Ba2MgSr5 [Pbam]
functional: ML-r2SCAN
incompressibility: 11.6 GPa

Al2Co2Sc [P4/nmm]
functional: ML-r2SCAN
ρ(300 K): 49 micro-ohm cm